Estimates, from a fitted model

For each compound: ML-estimated bandgap [electron volts]; ML-estimated melting temperature [K]; ML-estimated elastic modulus E [GPa]; ML-estimated mean atomic volume [Å³]
SmAg10PS9: 1.6, 1120, 37.9, 20.6
LiBa2GaS3.6Te0.4: 2.9, 1540, 59, 25.4
Cr2Tm4Si3O14: 3.5, 2062, 203, 11.51
MgErSI2Cl: 3.7, 1115, 32.8, 30.6
Cs3B6H12O4Br: 5.7, 631, 23.4, 13.83
Ho2K2Sb2Se9: 1.4, 1041, 35.3, 28.4
BiZn3KTe3Se2: 1.1, 1077, 39.6, 28.7
RbGeP: 1.2, 950, 49.6, 27.8